# ML estimates for possibly hypothetical materials

When BaₓPb₁₋ₓSnO₃ (x = 0.5)/BaSnₓGe₁₋ₓO₃ (x = 0.5), (001) orientation, at the in-plane lattice constant of PbSnO₃ is calculated with an ML model of a dielectric-dependent hybrid + spin-orbit coupling (remark: this method failed a lab check), the VBO (Ba₀.₅Pb₀.₅SnO₃ − BaSn₀.₅Ge₀.₅O₃) is 0.11 eV.
We ran an ML model of a dielectric-dependent hybrid + spin-orbit coupling on Ba0.5Ca0.5HfO3/LaScO3 on YIn0.75Lu0.25O3(001) (remark: this method failed a lab check) and found that its VBO (Ba₀.₅Ca₀.₅HfO₃ − LaScO₃) is -0.55 eV.
When CaSnO₃/KₓAg₁₋ₓNbO₃ (x = 0.5), (001) orientation, at the in-plane lattice constant of KTa₀.₇₅Nb₀.₂₅O₃ is calculated with an ML model of a dielectric-dependent hybrid + spin-orbit coupling (remark: this method failed a lab check), the VBO (CaSnO₃ − K₀.₅Ag₀.₅NbO₃) is -1.13 eV.
We ran an ML model of a dielectric-dependent hybrid + spin-orbit coupling on AgNbO3/LaGa0.5Sc0.5O3 on SrSnO3(001) (remark: this method failed a lab check) and found that its VBO (AgNbO₃ − LaGa₀.₅Sc₀.₅O₃) is 0.87 eV.